Surrogate-model predictions for materials that may not exist (not calculations).

ML-r2SCAN+rVV10 run on BaSrBr₄ (space group R3̄m, #166) (remark: without LO-TO splitting) finished: highest Γ-point phonon frequency = 146 cm⁻¹
ML-r2SCAN run on KCuHfS₃ (space group Cmcm, #63) (remark: without LO-TO splitting) finished: highest Γ-point phonon frequency = 336 cm⁻¹
ML-r2SCAN run on ScNbSi₂O₈ (space group I4̄m2, #119) (remark: without LO-TO splitting) finished: highest Γ-point phonon frequency = 1031 cm⁻¹
ML-r2SCAN run on CsK₃Sr₂F₈ (space group P2₁/c, #14) (remark: without LO-TO splitting) finished: highest Γ-point phonon frequency = 365 cm⁻¹
ML-r2SCAN run on BaSrBi8S14 (space group P2) (remark: without LO-TO splitting) finished: highest Γ-point phonon frequency = 302 cm⁻¹
ML-r2SCAN+U run on SrMn₂GaF₈ (space group Cmmm, #65) (remark: without LO-TO splitting) finished: highest Γ-point phonon frequency = 499 cm⁻¹
ML-r2SCAN+rVV10 run on Ga3Te4 (space group R-3m) (remark: without LO-TO splitting) finished: highest Γ-point phonon frequency = 206 cm⁻¹
ML-r2SCAN+U run on Sr₃CuIrO₆ (space group R3̄c, #167) (remark: without LO-TO splitting) finished: highest Γ-point phonon frequency = 636 cm⁻¹
ML-r2SCAN run on K₂Rb₃GdNb₄O₁₄ (space group R3̄m, #166) (remark: without LO-TO splitting) finished: highest Γ-point phonon frequency = 890 cm⁻¹
ML-r2SCAN run on Cs₂RbIrF₆ (space group Fm3̄m, #225) (remark: without LO-TO splitting) finished: highest Γ-point phonon frequency = 548 cm⁻¹
ML-r2SCAN run on barium fluoride (space group Fm3̄m, #225) (remark: without LO-TO splitting) finished: highest Γ-point phonon frequency = 254 cm⁻¹
ML-r2SCAN run on MgSc2WN4 (space group P63/mmc) (remark: without LO-TO splitting) finished: highest Γ-point phonon frequency = 757 cm⁻¹
ML-r2SCANh run on Hf9Si4Ge3O32 (space group C2/m) (remark: without LO-TO splitting) finished: highest Γ-point phonon frequency = 991 cm⁻¹
ML-r2SCAN run on SrRhPb3 (space group I4mm) (remark: without LO-TO splitting) finished: highest Γ-point phonon frequency = 174 cm⁻¹
ML-r2SCAN run on LuY₁₅O₂₄ (space group C2, #5) (remark: without LO-TO splitting) finished: highest Γ-point phonon frequency = 594 cm⁻¹
ML-r2SCAN run on CsB(TeO₃)₂ (space group Pa3̄, #205) (remark: without LO-TO splitting) finished: highest Γ-point phonon frequency = 1090 cm⁻¹
ML-r2SCAN run on Mg₃Hg₂Mo₂O₁₁ (space group Pa3̄, #205) (remark: without LO-TO splitting) finished: highest Γ-point phonon frequency = 883 cm⁻¹
ML-r2SCAN run on Nd₃TaO₄Cl₆ (space group P6₃/m, #176) (remark: without LO-TO splitting) finished: highest Γ-point phonon frequency = 749 cm⁻¹
ML-r2SCAN+rVV10 run on iron(III) iodide (space group P2₁/c, #14) (remark: without LO-TO splitting) finished: highest Γ-point phonon frequency = 234 cm⁻¹
ML-r2SCAN run on Nb₄CP₂ (space group P6̄2m, #189) (remark: without LO-TO splitting) finished: highest Γ-point phonon frequency = 606 cm⁻¹
ML-r2SCAN+rVV10 run on Sc₂GeS₅ (space group Cmmm, #65) (remark: without LO-TO splitting) finished: highest Γ-point phonon frequency = 418 cm⁻¹
ML-r2SCAN+U run on BaVAs₂S₈ (space group P2₁/c, #14) (remark: without LO-TO splitting) finished: highest Γ-point phonon frequency = 489 cm⁻¹
ML-r2SCANh run on NaSrTiTaO₆ (space group Pc, #7) (remark: without LO-TO splitting) finished: highest Γ-point phonon frequency = 913 cm⁻¹
ML-r2SCAN run on V2N (space group P-31m) (remark: without LO-TO splitting) finished: highest Γ-point phonon frequency = 661 cm⁻¹